# Machine-learning estimates for possibly hypothetical materials

Task: estimate the ML-r2SCAN meta-GGA result for rhombohedral SrBeCr2O8 in R-3, no. 148 (temp. 300 K).
Answer: isochoric volumetric heat capacity 2.36 MJ/(m³ K)